magnesium antimonate in P321 | ML-r2SCAN+U | average electron effective mass: 0.30 m_e